Q: What does ML-HSE06 hybrid DFT give for MoIn26P27 (F-43m)?
A: The estimated band gap is 0.70 eV.